Machine-learning estimates, not calculations

At the ML-predicted r2SCAN+rVV10 level, NbGa3(101) grown on PdSi(011) shows a work of separation of 2.48 J m⁻².
At the ML-predicted r2SCAN+rVV10 level, Fm-3m Al(111) on P6/mmm LaCu2(0001) shows a work of separation of 2.63 J m⁻².
At the ML-predicted r2SCAN+rVV10 level, the AgMg(110)–TaC(001) interface (remark: this method has passed no lab check, and failed one on pairs that react) shows a work of separation of 1.57 J m⁻².
At the ML-predicted r2SCAN+rVV10 level, TiSi2(010) [Cmcm] grown on ScNbO4(110) (remark: this method failed a lab check: work of separation) shows a work of separation of 1.57 J m⁻².